At the ML-r²SCAN with HSE06 band edges level, Si substituting for B (Si_B) in Mg2BO3F (Pnma) (growth conditions giving the lowest defect formation energy) (remark: further charges may be stable) shows a formation energy (EF = Eg/2) of 2.11 eV.
At the ML-RPBE level, TaZrC2(10-10) surface (R-3) shows a CO adsorption energy (RPBE) of -1.36 eV.
At the ML-r²SCAN+U level, Mo3Co2Al2Mn2O13 (P21/m) (remark: without LO-TO splitting) shows a highest-frequency Γ mode without LO–TO splitting of 786 cm^-1.
According to ML-r²SCAN+U, BaSr2Cl6 (P4/m) has an estimated electronic band gap of 5.67 eV.